Estimates, from a fitted model

# ML-estimated Debye temperature [K]
BiF₂.₇₅Cl₀.₂₅ is 237
SiNiSe₃ is 218
SnH₇Br₃O₄ is 209
TbCaNb₃ is 219
FeSiGePd is 350
Ta2V3.14Si0.86 is 401
Pd₀.₆₂₅Co₀.₆₂₅Al is 424
Ba₀.₄₉K₀.₅₁Fe₂As₂ is 273
P3221 BaCu2PdS2Se2 is 230
LaCu2BiSb2S2 is 231
Zn2RhPt is 335
YFeAsO is 340
Ba₃Mg₂H₁₀ is 355
La₀.₄Ho₀.₆Cu₀.₉₇Sb₂ is 218
Cr₁.₄₃Fe₀.₅₇As is 350
CaAgRhO₃ is 323
LaAl₁₂Ru₄ is 434
BaP₂Ru₂ is 322
Fe₀.₀₉₈Pr₀.₈₈₂Sb₀.₈₁Te₁.₂₁ is 211
Zn₃MnTe₄ is 207
VGeTe₃ is 193
Ta₂TiTl (Fm3̄m, #225) is 218
SrMg(GeO₃)₂ is 467
GdNiMg is 244
ErNi₀.₆₇₂Co₀.₂₈₈Sb is 292
HfAl2Ge2 is 323
LuSi₂Pd₅ is 279
Fe₁₀EuAs₆ is 311
BaLaZnO₄ is 356
HfGeCo₂ is 360
SrMnGe₃ is 266
CrSnTe₃ is 181